| Compound | Symmetry | Case | Functional | Remark | Result |
|---|---|---|---|---|---|
| indium tantalum sulfide InTa3S6 | P6_3/mcm | - | ML-HSE | - | predicted bandgap energy 0.00 eV |
| Cd0.5Mg0.5S0.6875Te0.3125/MgS0.625Te0.375 on Si(001) | - | - | ML-HSE06 + spin-orbit coupling | this method failed a lab check | conduction band offset ΔEc (positive if lower in Cd0.5Mg0.5S0.6875Te0.3125) 0.58 eV |
| amorphous As51Ge11Te15S23 | - | - | ML-r2SCAN with HSE06's shift | a learned potential made the glass; this method failed a lab check | predicted band gap energy by the Tauc method 0.98 eV |
| AgBiSeS | Cc | (0 1 0)-oriented surface, from the bulk band edges | ML-HSE | - | ionization potential 5.52 eV |